Predictions of a model fitted to DFT for known or invented materials (not simulated directly).

## Sc3Zn2Al3 (P-1)
ML-DFT-r2SCAN results
ρ·λ: 19.5 ×10⁻¹⁶ Ω m²

## Sr2Ca3Y3Mg20Sc2Pt10 (P2/m)
ML-DFT-r2SCAN results
ρ·λ: 22.0 ×10⁻¹⁶ Ω m²

## Sc6PdZn2 (Immm)
ML-DFT-r2SCAN results
ρ·λ: 34.8 ×10⁻¹⁶ Ω m²

## TiCoNiCa (F-43m)
ML-DFT-r2SCAN results
ρ·λ: 16.9 ×10⁻¹⁶ Ω m²

## La2Si3Sb3 (Pmmm)
ML-DFT-r2SCAN results
ρ·λ: 13.4 ×10⁻¹⁶ Ω m²

## Co3Hf4O12 (Im-3)
ML-DFT-r2SCAN results
ρ·λ: 78 ×10⁻¹⁶ Ω m²

## Y6Ni13Ge4 (Im-3m)
ML-DFT-r2SCAN results
ρ·λ: 32.6 ×10⁻¹⁶ Ω m²

## La2Ni4Si3Ge (P-4m2)
ML-DFT-r2SCAN results
ρ·λ: 12.1 ×10⁻¹⁶ Ω m²

## Ba6SeP2 (C2/m)
ML-r2SCAN+rVV10 results
ρ·λ: 98 ×10⁻¹⁶ Ω m²

## LaSrPdY (R3m)
ML-r2SCAN+rVV10 results
ρ·λ: 35.8 ×10⁻¹⁶ Ω m²

## Cr5CoGa6 (Pmm2)
ML-DFT-r2SCAN results
ρ·λ: 31.2 ×10⁻¹⁶ Ω m²

## TaRu5Ga4 (P4/mmm)
ML-DFT-r2SCAN results
ρ·λ: 11.0 ×10⁻¹⁶ Ω m²